Surrogate-model predictions

We ran ML-predicted r2SCAN+rVV10 on the TaN(101̄1) (P6̄2m)/rhombohedral CaCN₂(011̄2) interface (remark: this method failed a lab check: work of separation) and found that its ideal work of separation (W_sep) is 1.13 J m⁻².